Surrogate-model predictions

α-GaN, complex of a Ga vacancy and a Ni interstitial; ML-estimated HSE (remark: shallow levels aren't counted); transition level below conduction band (-1/-2): 0.54 eV
3C-SiC, complex of substitutional Br on the Si site and substitutional Mo on the C site; ML-HSE; binding energy (positive if they attract) (Br_Si(+1) + Mo_C(0) → Br_Si–Mo_C(+1)): 1.59 eV
wurtzite AlN, interstitial He diffusion, q=+2; ML-estimated HSE; migration barrier: 1.92 eV
diamond cubic Si, complex of a substitutional Bi impurity and a substitutional Pd impurity; surrogate HSE; binding energy (positive if they attract) (Bi_Si(0) + Pd_Si(-1) → Bi_Si–Pd_Si(-1)): 0.79 eV
β-Si$_3$N$_4$, interstitial Te diffusion, q=+2; estimated r²SCAN; migration barrier: 0.26 eV
m-HfO$_2$, complex of an O vacancy and a N interstitial; ML-predicted HSE (remark: shallow levels aren't counted); transition level above valence band (-1/-3): 5.23 eV
anatase TiO2 (space group I41/amd), Be on Ti's site next to Ge on Ti's site; ML-estimated HSE; binding energy (positive if they attract) (Fermi level at the conduction band's bottom): 0.13 eV
HfSiO4 (space group I41/amd), Ni migration by the interstitial mechanism, zircon-type, charge +1; ML-predicted r²SCAN; migration barrier: 0.47 eV
rutile SnO2 (space group P42/mnm), C on O's site next to S on O's site; ML-HSE; binding energy (positive if they attract) (Fermi level at the valence band's top): -4.31 eV
2H-WS$_2$ (space group P6$_3$/mmc), complex of substitutional Ag on the W site and substitutional Mo on the W site; ML-predicted HSE; binding energy (positive if they attract) (between neutral defects): -0.01 eV
cubic GaAs, complex of substitutional Mn on the Ga site and a H interstitial; ML-HSE (remark: shallow levels aren't counted); transition level above valence band (0/-2): 1.35 eV
wurtzite ZnO (space group P6$_3$mc), complex of substitutional F on the O site and a Na interstitial; ML-predicted HSE; binding energy (positive if they attract) (F_O(+1) + Na_i(+1) → F_O–Na_i(+2)): -0.53 eV
zinc-blende SiGe (space group F$\bar{4}$3m), complex of substitutional Al on the Ge site and a Cr interstitial, an ordered alloy; ML-predicted HSE (remark: shallow levels aren't counted); transition level above valence band (+1/0): 0.48 eV
zinc-blende ZnSe, migration of the Sn$_{Zn}$–V$_{Zn}$ pair, q=0; ML-predicted r²SCAN; migration barrier: 1.65 eV
rhombohedral LaAlO3 (space group R-3c), C on Al's site next to Mg on Al's site; surrogate HSE; binding energy (positive if they attract) (C_Al(+2) + Mg_Al(0) → C_Al–Mg_Al(+2)): 0.61 eV
low quartz (SiO$_2$), complex of substitutional Hf on the Si site and a N interstitial; ML-estimated HSE (remark: shallow levels aren't counted); transition level above valence band (+1/0): 2.64 eV
A-type La$_2$O$_3$, complex of substitutional F on the O site and substitutional W on the La site; ML-HSE (remark: shallow levels aren't counted); transition level above valence band (+4/+3): 2.65 eV
monoclinic ZrO$_2$ (space group P2$_1$/c), complex of substitutional Cd on the Zr site and substitutional Ge on the Zr site; ML-estimated HSE; binding energy (positive if they attract) (Fermi level at the conduction band's bottom): -0.38 eV
alpha-SnO, complex of a Be interstitial and a H interstitial; surrogate HSE; binding energy (positive if they attract) (Be_i(+2) + H_i(+1) + e⁻ → Be_i–H_i(+2)): -0.18 eV
zinc-blende InP (space group F-43m), interstitial C next to interstitial vanadium (V, which isn't a vacancy); surrogate HSE; binding energy (positive if they attract) (Fermi level at the conduction band's bottom): 1.63 eV
alpha-Al$_2$O$_3$ (space group R$\bar{3}$c), complex of substitutional Be on the Al site and substitutional C on the O site; surrogate HSE (remark: shallow levels aren't counted); transition level above valence band (+3/+2): 2.6 eV
zinc-blende ZnS (space group F-43m), Cd on Zn's site next to Mg on Zn's site; ML-estimated HSE; binding energy (positive if they attract) (Fermi level at the conduction band's bottom): 0.07 eV
cubic Y$_2$O$_3$, complex of substitutional Mo on the Y site and a Mn interstitial; ML-predicted HSE; binding energy (positive if they attract) (Mo_Y(-1) + Mn_i(0) → Mo_Y–Mn_i(-1)): 1.18 eV
2H-MoS$_2$ (space group P6$_3$/mmc), complex of substitutional La on the Mo site and a S vacancy; surrogate HSE; binding energy (positive if they attract) (between neutral defects): 1.19 eV